{"compound": "YGaIrO6 (yttrium gallium iridium oxide)", "space_group": "P-31c", "method": "ML-r2SCAN", "Debye characteristic temperature from the first moment of the phonon spectrum [K]": 704}
{"compound": "Zn21Cu14Bi2Te3Se35", "space_group": "P4/mmm", "method": "ML-r²SCAN+rVV10", "Debye characteristic temperature from the first moment of the phonon spectrum [K]": 273}
{"compound": "SbB2O3F3", "space_group": "P21", "method": "ML-r²SCAN+rVV10", "Debye characteristic temperature from the first moment of the phonon spectrum [K]": 996}
{"compound": "AlMoSbO6", "space_group": "P-31c", "method": "ML-r2SCAN", "Debye characteristic temperature from the first moment of the phonon spectrum [K]": 806}
{"compound": "BaAgAuSe2 (barium silver gold selenide)", "space_group": "Cmme", "method": "ML-r²SCAN+rVV10", "Debye characteristic temperature from the first moment of the phonon spectrum [K]": 180}
{"compound": "Sr2ThMnVO7", "space_group": "Cmmm", "method": "ML-r²SCAN+U", "Debye characteristic temperature from the first moment of the phonon spectrum [K]": 555}
{"compound": "Na3CrO4 (sodium chromium oxide)", "space_group": "Fmm2", "method": "ML-r²SCAN+U", "Debye characteristic temperature from the first moment of the phonon spectrum [K]": 633}
{"compound": "Zn3Si2PbSO10", "space_group": "P1", "method": "ML-r2SCAN", "Debye characteristic temperature from the first moment of the phonon spectrum [K]": 829}
{"compound": "Pt2PdSi (platinum palladium silicide)", "space_group": "Pnma", "method": "ML-r2SCAN", "Debye characteristic temperature from the first moment of the phonon spectrum [K]": 319}
{"compound": "MgPO3", "space_group": "P21/c", "method": "ML-r2SCAN", "Debye characteristic temperature from the first moment of the phonon spectrum [K]": 948}
{"compound": "V6S2O21", "space_group": "P4/m", "method": "ML-r2SCAN", "Debye characteristic temperature from the first moment of the phonon spectrum [K]": 886}
{"compound": "CuTiTeF6", "space_group": "P-31c", "method": "ML-r2SCAN", "Debye characteristic temperature from the first moment of the phonon spectrum [K]": 453}
{"compound": "Y2OCl4", "space_group": "C2/c", "method": "ML-r²SCAN+rVV10", "Debye characteristic temperature from the first moment of the phonon spectrum [K]": 394}
{"compound": "Tm2As5 (thulium arsenide)", "space_group": "Cmcm", "method": "ML-r²SCAN+rVV10", "Debye characteristic temperature from the first moment of the phonon spectrum [K]": 265}
{"compound": "Y2SiO4(CN2)", "space_group": "Ima2", "method": "ML-r2SCAN", "Debye characteristic temperature from the first moment of the phonon spectrum [K]": 943}
{"compound": "BaBi2Ta2O9", "space_group": "Cmc21", "method": "ML-r2SCAN", "Debye characteristic temperature from the first moment of the phonon spectrum [K]": 594}
{"compound": "CsCuWTe4 (cesium copper tungsten telluride)", "space_group": "I-4", "method": "ML-r²SCAN+rVV10", "Debye characteristic temperature from the first moment of the phonon spectrum [K]": 205}
{"compound": "SrRhGeO6", "space_group": "P312", "method": "ML-r2SCAN", "Debye characteristic temperature from the first moment of the phonon spectrum [K]": 712}
{"compound": "SrGd4Si3O13", "space_group": "P63", "method": "ML-r2SCAN", "Debye characteristic temperature from the first moment of the phonon spectrum [K]": 774}
{"compound": "TiW3Si2 (titanium tungsten silicide)", "space_group": "P4mm", "method": "ML-r2SCAN", "Debye characteristic temperature from the first moment of the phonon spectrum [K]": 447}
{"compound": "La3GaO6 (lanthanum gallium oxide)", "space_group": "R-3", "method": "ML-r2SCAN", "Debye characteristic temperature from the first moment of the phonon spectrum [K]": 532}
{"compound": "FeVSbO6", "space_group": "Pbcn", "method": "ML-r²SCAN+U", "Debye characteristic temperature from the first moment of the phonon spectrum [K]": 765}
{"compound": "BaMgOSe", "space_group": "Pm", "method": "ML-r2SCAN", "Debye characteristic temperature from the first moment of the phonon spectrum [K]": 404}
{"compound": "Ba2SnS8 (barium tin sulfide)", "space_group": "Imm2", "method": "ML-r2SCAN", "Debye characteristic temperature from the first moment of the phonon spectrum [K]": 364}